Surrogate-model predictions

Compound  Theory  Remark  W_sep [J/m²]
I4/m Nb5Te4(100) on C2/m SrBi2O4(100)  surrogate r2SCAN+rVV10  this method failed a lab check: work of separation  0.2
Sr(111) on top of rock salt-structured BaO(110)  surrogate r2SCAN+rVV10  this method failed a lab check: a work of adhesion's change between two substrates  0.88
RbGeI3(100)/Sr2Ta2O7(010) stack  surrogate r2SCAN+rVV10  -  0.38
TiAl(001)/Rh(110) stack  surrogate r2SCAN+rVV10  -  5.94
Re(0001) on top of fluorite-structured NiSi2(111)  surrogate r2SCAN+rVV10  this method has passed no lab check, and failed one on pairs that react  3.98
LaH2(111)/ScTe(10-13) stack  surrogate r2SCAN+rVV10  -  1.32
SmRh(111)/TiAlN2(110) [rock salt (100)] stack  surrogate r2SCAN+rVV10  -  2.23
Y2C(10-14)/TlInTe2(211) stack  surrogate r2SCAN+rVV10  this method failed a lab check: work of separation  1.67
I4/mmm In(001) on R-3m KErTe2(10-14)  surrogate r2SCAN+rVV10  this method failed a lab check: work of separation  0.5
K(110)/Pd3S(001) stack  surrogate r2SCAN+rVV10  -  1.54
MgBr2(0001)/RuAl2(111) stack  surrogate r2SCAN+rVV10  -  0.24
R-3c InF3(01-12) on Fd-3m MgAl2O4(111)  surrogate r2SCAN+rVV10  -  1.41
Pd(100)/Li(100) stack  surrogate r2SCAN+rVV10  -  3.3
Ta(110)/Ag3Sn(021) stack  surrogate r2SCAN+rVV10  -  2.9
ZrB2(0001)/AgCl(100) stack  surrogate r2SCAN+rVV10  this method failed a lab check: work of separation  2.76
P63/mcm Zr5Si3(0001) on Fm-3m Li3Sb(111)  surrogate r2SCAN+rVV10  this method failed a lab check: work of separation  1.6
Imm2 Cu2SnTe3(010) on Fm-3m NiO(100)  surrogate r2SCAN+rVV10  this method failed a lab check: work of separation  0.64
TiRu(100)/AgLaOS(001) stack  surrogate r2SCAN+rVV10  this method failed a lab check: work of separation  2.73
Na(110) on top of CrB-structured NbB(010)  surrogate r2SCAN+rVV10  this method has passed no lab check, and failed one on pairs that react  1.25
TiSi2(010) [Fddd]/LiGa(110) stack  surrogate r2SCAN+rVV10  -  1.76
I4/mmm MoSi2(101) on I41md NbAs(103)  surrogate r2SCAN+rVV10  -  2.22
NbGa3(001)/Ba3SnO(100) stack  surrogate r2SCAN+rVV10  -  1.69
NbAs2(001)/Mn2Au(110) stack  surrogate r2SCAN+rVV10  -  2.69
VN(100)/Ta5B6(010) stack  surrogate r2SCAN+rVV10  -  2.49